These calculated values have been blurred a little, so none is exact

approximate HSE06 predicts that Sc on Ga's site next to a vacancy of Ga in wurtzite GaN (remark: Sc_Ga–v_Ga can rearrange into a lower defect) has a pair binding energy (Sc_Ga(0) + v_Ga(-2) → Sc_Ga–v_Ga(-2)) of 0.12 eV.
approximate HSE06 gives interstitial H beside Hf on the Al site in θ-Al2O3 an energy released by the reaction Hf_Al(0) + H_i(-1) → Hf_Al–H_i(-1) of 0.9 eV.
approximate HSE06 gives the Al_Zr substitutional defect next to N at a site normally held by O in monoclinic ZrO2 (remark: Al_Zr–N_O(+6) has rearranged away from the named sites; Al_Zr–N_O(+6) may not be converged; Al_Zr–N_O(+4) has rearranged away from the named sites) a +6/+4 level, VBM-referenced of 0.92 eV.
approximate HSE06 gives La at a site normally held by Hf adjacent to the Sr_Hf substitutional defect in HfO2 in Pca21 (remark: the host may rearrange around La_Hf–Sr_Hf(0)) a transition level above valence band (0/-1) of 0.75 eV.
approximate HSE06 gives interstitial W in charge state +2 in orthorhombic Si2N2O (unpaired electrons: 2) (remark: If the spin changes on the way, to 4 unpaired electrons, the barrier in r2SCAN could be as low as 0.76 eV; If the spin changes on the way, to 4 unpaired electrons, the barrier in HSE06 could be as low as 0.77 eV) a long-range migration barrier (along [0 0 1]) of 0.74 eV.
approximate HSE06 predicts that a nearest-neighbor pair of substitutional S on the Si sublattice and substitutional Ga on the Si sublattice in silicon has a stabilization energy of the pair in Ga_Si(-1) + S_Si(+2) → Ga_Si–S_Si(+1) of 1.47 eV.
approximate HSE06 gives Cu in interstitial configuration in the +2 charge state in TiO2 in I41/amd (anatase, unpaired electrons: 1) an activation energy for migration (in all three dimensions) of 0.77 eV.
approximate HSE06 predicts that a vacant Al site as a nearest neighbour of C on the N sublattice in wurtzite AlN (remark: C_N–v_Al can rearrange into a lower defect; v_Al can rearrange into a lower defect) has a defect-pair binding energy for C_N(-1) + v_Al(-2) → C_N–v_Al(-3) of -0.25 eV.
approximate HSE06 gives Sb at a Si site beside an As atom occupying a Si site in SiGe, ordered as zinc blende (the real alloy is random) a binding energy at E_F = mid-gap of -0.23 eV.
approximate HSE06 predicts that the Sc-on-Hf substitution and La at a site normally held by Zr on neighbouring sites in Hf0.5Zr0.5O2 in hafnia's polar orthorhombic form, with Hf and Zr in alternate (001) planes (remark: the host may rearrange around La_Zr–Sc_Hf(+2); the host may rearrange around La_Zr(+1); the host may rearrange around Sc_Hf(+1)) has a fixed-charge binding energy for La_Zr(+1) + Sc_Hf(+1) → La_Zr–Sc_Hf(+2) of 0.95 eV.
approximate HSE06 predicts that Sr on La's site next to Y on La's site in hexagonal La2O3 (remark: the host may rearrange around Sr_La–Y_La(+1)) has a +1/0 thermodynamic level (from VBM) of 0.66 eV.
approximate HSE06 gives substitutional Mg on the Si sublattice paired with a F_i interstitial in 4H-SiC a binding energy evaluated at the valence band's top of 2.06 eV.
approximate HSE06 predicts that a complex of substitutional N on the S site and the W vacancy at nearest-neighbour separation in 2H-WS2 in P63/mmc has a binding energy of the pair in charge state -2 of -0.41 eV.
approximate HSE06 predicts that the Hf_Ga substitutional defect in the first coordination shell of the Be-on-Ga substitution in β-Ga2O3 has a binding energy for Be_Ga(-1) + Hf_Ga(+1) → Be_Ga–Hf_Ga(0) of 0.39 eV.
approximate HSE06 predicts that substitutional Si on the Ga sublattice next to a missing Ga atom in zinc-blende GaAs has a -1/-2 ionization level above the VBM of 0.29 eV.
approximate HSE06 gives a Na atom occupying a Mg site next to Na at a Mg site in rock-salt MgO a pair binding energy for a Fermi level at the conduction band's bottom of -0.57 eV.
approximate HSE06 predicts that a Si atom occupying an Al site paired with an Al vacancy in rhombohedral LaAlO3 (remark: the host may rearrange around Si_Al–v_Al(+2); the host may rearrange around v_Al(+1)) has a binding energy (attraction positive) for Si_Al(+1) + v_Al(+1) → Si_Al–v_Al(+2) of 0.45 eV.